# Machine-learning estimates for materials that may not exist

Within ML-RPBE, Au1 Nb1 Pd6(111) surface in Pmm2 is found to have a DFT (RPBE) adsorption energy for N* of 0.03 eV.